Estimates, from a fitted model

For each compound: ML-estimated Young's modulus [gigapascals]; ML-estimated bulk modulus K [GPa]; ML-estimated average atomic volume [Å³/atom]; ML-estimated melting point [K]; ML-estimated maximum zone-centre phonon frequency [cm⁻¹]
Ti3Si0.6Ge0.4C2: 321 173 12.08 2456 682
Zr$_{0.99}$Hf$_{0.01}$Ni$_{5}$: 229 188 12.50 1686 328
Ni$_{4}$P$_{2}$Sn$_{10}$: 106 92 19.93 887 290
Ag$_{3}$KO$_{2}$ [Ibam, #72]: 31.4 42.0 18.76 926 487
Se$_{0.6}$Ru$_{0.4}$B$_{2}$: 276 157 10.73 1780 967
ordered Cd$_{0.5}$Hg$_{0.5}$N [Cmce, #64]: 71 69 16.28 825 802
SeCl2: 14.5 9.8 28.8 349 375
IrSi$_{2}$: 131 203 15.04 1769 348
N$_{2}$OTe$_{2}$ [Cmc2$_{1}$, #36]: 29.5 19.1 19.74 564 1296
Br2O5: 28.3 17.1 15.94 378 895
Co0.32Fe0.68Si: 288 204 11.22 1528 447
Cu$_{0.7}$W$_{0.3}$: 213 200 12.94 1491 278
Au$_{0.02}$Li$_{0.98}$: 9.1 12.9 21.0 447 349
Zr0.92Y0.08O1.926: 217 185 11.58 2440 734
Sn$_{3}$Hf$_{10}$C$_{7}$: 280 192 15.22 2902 622
Lu$_{0.64}$Sc$_{0.36}$MnSi: 170 110 16.95 1748 366
TaTiV: 106 142 16.69 1881 293
Ti$_{7}$Nb$_{3}$P$_{3}$C$_{7}$: 377 216 11.82 2633 643
NbTaLu$_{2}$O$_{8}$: 185 174 11.94 2135 835
MoGdNd: 61 55 26.4 1305 187
FeNd₂RbS₅: 65 49.7 24.7 1532 373
NbSiNi: 287 203 13.52 2049 429
Ca$_{2.2}$Eu$_{1.8}$In$_{3}$Ge$_{4}$: 66 45.0 25.6 1177 227
Pt$_{3}$O: 157 226 13.77 1408 420